Calculated results with some random noise added

compound & space group & case & theory & remark & result \\
\hline
α-quartz silica & - & Ga$_{Si}$-As$_{Si}$ & approximate DFT-HSE06 & - & (+/0) charge transition level above the VBM 0.96 eV \\
m-hafnium oxide & - & Zr$_{Hf}$-Si$_{Hf}$ & approximate DFT-HSE06 & - & complex binding energy (positive = bound) for (Si$_{Hf}$–Zr$_{Hf}$)[-] from Si$_{Hf}$[-] + Zr$_{Hf}$[0] 0.07 eV \\
gallium phosphide & - & Si$_{Ga}$-N$_{P}$ & approximate DFT-HSE06 & - & complex binding energy (positive = bound) for (N$_{P}$–Si$_{Ga}$)[-] from N$_{P}$[0] + Si$_{Ga}$[+] + 2 e⁻ 0.84 eV \\
alpha-alumina & #167 & O$_{i}$-C$_{Al}$ & approximate DFT-HSE06 & - & (-/3-) charge transition level below the CBM 2.23 eV \\
monoclinic ZrO2 & P21/c & Hf on Zr's site next to Y on Zr's site & approximate DFT-HSE06 & - & complex binding energy (positive = bound) for (Hf$_{Zr}$–Y$_{Zr}$)[0] from Hf$_{Zr}$[0] + Y$_{Zr}$[0] -0.09 eV \\
α-quartz GeO2 & P3121 & F on O's site next to Y on Ge's site & approximate DFT-HSE06 & Y_Ge can rearrange into a lower defect & complex binding energy (positive = bound) for E$_{F}$ at midgap 2.11 eV \\
IGZO & #10 & H$_{i}$-F$_{i}$, an ordered alloy & approximate DFT-HSE06 & F_i–H_i(+2) is lower with its parts further apart; the host may rearrange around F_i–H_i(+2); F_i can rearrange into a lower defect & complex binding energy (positive = bound) for E$_{F}$ at the VBM -0.07 eV \\
β-Ga2O3 & C2/m & Cl on O's site next to S on O's site & approximate DFT-HSE06 & - & complex binding energy (positive = bound) for E$_{F}$ at midgap 0.37 eV \\
4H-silicon carbide & - & Ga$_{Si}$-Be$_{Si}$ & approximate DFT-HSE06 & Be_Si–Ga_Si(+1) may not be converged; at or just beyond a band edge in HSE06 & (+/0) charge transition level above the VBM 0.04 eV \\
zinc oxide & - & Li$_{Zn}$-Cu$_{Zn}$ & approximate DFT-HSE06 & - & (0/-) charge transition level above the VBM 1.16 eV \\
AlAs & F-43m & vanadium migration by the interstitial mechanism, zinc-blende, charge +2, unpaired electrons: 3 & approximate DFT-r2SCAN & - & 3D migration energy barrier E$_{m}$ 1.67 eV \\
gallium arsenide & - & Va$_{As}$-Sn$_{Ga}$ & approximate DFT-HSE06 & Sn_Ga–v_As can rearrange into a lower defect; v_As can rearrange into a lower defect & complex binding energy (positive = bound) for neutral pair from neutral constituents 0.87 eV \\
2H-tungsten diselenide & - & Va$_{Se}$-Nb$_{W}$ & approximate DFT-HSE06 & - & complex binding energy (positive = bound) for neutral pair from neutral constituents 0.4 eV \\
cubic boron arsenide & #216 & Si$_{B}$-As$_{B}$ & approximate DFT-HSE06 & - & complex binding energy (positive = bound) for (As$_{B}$–Si$_{B}$)[2+] from As$_{B}$[+] + Si$_{B}$[+] -0.59 eV \\
HfZrO4 & Pc & Si on Hf's site next to interstitial H, an ordered alloy & approximate DFT-HSE06 & - & complex binding energy (positive = bound) for neutral pair from neutral constituents 1.01 eV \\
β-silicon nitride & - & Va$_{Si}$-Va$_{N}$ & approximate DFT-HSE06 & - & (0/-) charge transition level above the VBM 1.65 eV \\